Surrogate-model predictions for known or invented materials (not calculations)

crystal, functional, valence offset (film less substrate) [eV]
"MgSiN2(010)/CuGaSe2(101) stack, lattice match 2", ML-r2SCAN+rVV10 with HSE06 band edges, -1.6
KNiF3(100)/SnWO4(010) stack, ML-r2SCAN+rVV10 with HSE06 band edges, -2.2
Fm-3m K2O(110) on F-43m BN(110), ML-r2SCAN+rVV10 with HSE06 band edges, 0.4
"RbYS2(10-14)/Ca2GeO4(100) stack, lattice match 2", ML-r2SCAN+rVV10 with HSE06 band edges, 1.8
P4/mbm RbAlF4(100) on R-3m Sr2NI(10-14), ML-r2SCAN+rVV10 with HSE06 band edges, -6.2
SrGeTeO6(11-22)/TlF(100) stack, ML-r2SCAN+rVV10 with HSE06 band edges, -2.0
"CaBr2(010)/Te(10-10) stack, lattice match 2", ML-r2SCAN+rVV10 with HSE06 band edges, -2.8
Ba2CaWO6(001)/Sr4As2O(001) stack, ML-r2SCAN+rVV10 with HSE06 band edges, -3.2
Cu2ZnSiS4(010)/Rb2Se(110) stack, ML-r2SCAN+rVV10 with HSE06 band edges, 0.0
tetragonal ZrO2(001)/Ca2Sn(100) stack, ML-r2SCAN+rVV10 with HSE06 band edges, -5.3
"BaCu4S3(010)/Cd2GeAs4(101) stack, lattice match 2", ML-r2SCAN+rVV10 with HSE06 band edges, -0.2
"MoO3(100)/tetragonal BaTiO3(100) stack, lattice match 2", ML-r2SCAN+rVV10 with HSE06 band edges, -2.0
RbO(001)/InGaO3(11-20) stack, ML-r2SCAN+rVV10 with HSE06 band edges, 2.5
SnO(001)/SrO(100) stack, ML-r2SCAN+rVV10 with HSE06 band edges, 0.8
BiTaO4(110)/B6As(01-12) stack, ML-r2SCAN+rVV10 with HSE06 band edges, -1.9
F-43m SiC(111)B on R-3m Bi2Te3(0001), ML-r2SCAN+rVV10 with HSE06 band edges, -0.3